Predictions of a model fitted to DFT

amorphous S oxynitride with 5% N; ML-r²SCAN (remark: a learned potential made the glass); energy of formation -1.89 eV atom⁻¹
amorphous Sb26Te74; ML-r²SCAN+D3 (remark: a learned potential made the glass); energy of formation 0.03 eV atom⁻¹
amorphous S83As17; ML-r²SCAN+D3 (remark: a learned potential made the glass); energy of formation 0.02 eV atom⁻¹
amorphous SiO2-Ta2O5 (molar ratio 92.5:7.5); ML-r²SCAN (remark: a learned potential made the glass); energy of formation -2.93 eV atom⁻¹
amorphous SiO2-Al2O3-Ta2O5 (molar ratio 81:15.5:3.6); ML-r²SCAN (remark: a learned potential made the glass); energy of formation -2.95 eV atom⁻¹
amorphous As45Ga12Si17S26; ML-r²SCAN+D3 (remark: a learned potential made the glass); energy of formation -0.24 eV atom⁻¹
amorphous Se45Ge35Sc12S8; ML-r²SCAN+D3 (remark: a learned potential made the glass); energy of formation -0.41 eV atom⁻¹
amorphous Al64In25La11 oxynitride with 40% N; ML-r²SCAN (remark: a learned potential made the glass); energy of formation -2.14 eV atom⁻¹
amorphous Al49La42Si9 oxide; ML-r²SCAN (remark: a learned potential made the glass); energy of formation -3.38 eV atom⁻¹
amorphous MgO-Al2O3-SiO2 (molar ratio 58.7:25:16.2); ML-r²SCAN (remark: a learned potential made the glass); energy of formation -2.98 eV atom⁻¹
amorphous Si0.75Al0.14Ta0.11O1.1N0.59; ML-r²SCAN (remark: a learned potential made the glass); energy of formation -2.18 eV atom⁻¹
amorphous Ge60As28S12; ML-r²SCAN+D3 (remark: a learned potential made the glass); energy of formation -0.03 eV atom⁻¹
amorphous Se51Ge37Si12; ML-r²SCAN+D3 (remark: a learned potential made the glass); energy of formation -0.17 eV atom⁻¹
amorphous La46Si46Ti8 oxide; ML-r²SCAN (remark: a learned potential made the glass); energy of formation -3.36 eV atom⁻¹
amorphous S49As29Se14Ga8; ML-r²SCAN+D3 (remark: a learned potential made the glass); energy of formation -0.15 eV atom⁻¹
amorphous Y41Si30La29 oxynitride with 8% N; ML-r²SCAN (remark: a learned potential made the glass); energy of formation -3.36 eV atom⁻¹